# Predictions of a model fitted to DFT for known or invented materials

compound  space group  case  theory  remark  result
Fe  Fm-3m, cubic  Ge as a dilute alloying solute  ML-r2SCAN meta-GGA  -  ΔH_sol (elemental solute reference) -0.33 eV
Pd5Si2  C2/c, monoclinic  (110) surface  an ML model of the study of adsorption in HSE06+D4 (starting from r2SCAN's structures)  -  F* adsorption energy ΔE_ads (hybrid DFT, HSE06+D4) -0.79 eV
Ti2Ni3Ag4Hg9Pb3  P4mm, tetragonal  -  ML-r2SCAN meta-GGA  -  plasma frequency ω_p 3.82 eV
NaTaO3/K0.5Na0.5TaO3 heterostructure (substrate: PrScO3(001))  -  -  an ML model of a dielectric-dependent hybrid + spin-orbit coupling  this method failed a lab check  conduction-band offset (second layer minus the first layer) -0.20 eV
Zr6C5As2  P-3m1  -  ML-r2SCAN meta-GGA  -  bulk modulus K 186 GPa
amorphous La13S39Te48  -  -  ML-r2SCAN with HSE06's shift  a learned potential made the glass; this method failed a lab check  predicted Tauc optical gap 0.88 eV
AlRh2  C2/m, monoclinic  -  ML-r2SCAN+rVV10  -  plasma frequency ω_p 4.07 eV
interface between Ni(001) and cubic perovskite-structured KTaO3(110)  -  -  ML-r2SCAN+rVV10 with HSE06 band edges  -  electron barrier height -0.17 eV
KCdVO4  Cmcm  interstitial Cd  ML-r2SCAN with HSE06 band edges  further charges may be stable  (0/−) charge transition level above the VBM 3.94 eV
AlGa2Cu3Pb6S12  P21/m, monoclinic  -  ML-HSE06 hybrid DFT  -  predicted energy band gap 1.77 eV
ScMn6V5Sb3O24  Pnma  at 300 K  ML-r2SCAN+U  -  κ_L (isotopically pure) 2.04 W m⁻¹ K⁻¹
GaN  P63mc, hexagonal  point defect Mg_Ga  ML-r2SCAN meta-GGA  further charges may be stable  (0/−) charge transition level above the VBM 0.27 eV
Tb3S2  Pm-3, cubic  (201) surface  ML-DFT (PBEsol)  -  WF 2.95 eV
HfCoPtZn  F-43m  -  ML-r2SCAN meta-GGA  -  modulus of elasticity in shear 64 GPa
interface between Au(111) and Sr-terminated orthorhombic perovskite-structured SrHfO3(101)  -  -  ML-r2SCAN+rVV10 with HSE06 band edges  -  electron barrier height 3.59 eV
AlAsP (P fraction 0.5625)/ZnS0.25Se0.0625Te0.6875 heterostructure (substrate: InP(001))  -  -  ML-HSE06 + spin-orbit coupling  this method failed a lab check  conduction-band offset (second layer minus the first layer) 0.47 eV
RuB2(001) [Pmmn] contact on K3AuO(110) [Pm-3m]  -  -  ML-r2SCAN+rVV10 with HSE06 band edges  this method failed a lab check  electron barrier height 0.11 eV
CaGa2Sb2  P2/m, monoclinic  -  ML-r2SCAN+rVV10  -  plasma frequency ω_p 0.70 eV
amorphous SiO2/HfO2 with a mixed-oxide dipole layer (50% Al, 50% Yb)  -  -  ML-r2SCAN meta-GGA  a learned potential made the glass; this method failed a lab check; the HfO2 is largely crystalline  V_t shift -0.084 V
Rb2ReHF5  I4mm  -  ML-HSE06 hybrid DFT  -  predicted energy band gap 4.19 eV
ZnBe35(CN2)36  I-42m, tetragonal  -  ML-HSE06 hybrid DFT  -  predicted energy band gap 4.86 eV
Tl2In  P1, triclinic  -  ML-r2SCAN+rVV10  -  predicted energy band gap 0.00 eV
monolayer ZrSe2 on ZrSiTe  -  -  ML-r2SCAN+rVV10 with HSE06 band edges  this method failed a lab check  electron barrier height 0.28 eV
W6MoSe6S8  R3, rhombohedral  -  ML-r2SCAN meta-GGA  -  electronic part of the relative permittivity at the r²SCAN level 11.1